Learned estimates of DFT results for materials that may not exist.

Compound, Symmetry, System, Functional, E_f (close antisite pair) [eV]
triclinic Cs2VO2(AsO4), P-1, "As and V on each other's sites, charge: 0", ML-r2SCAN, 1.2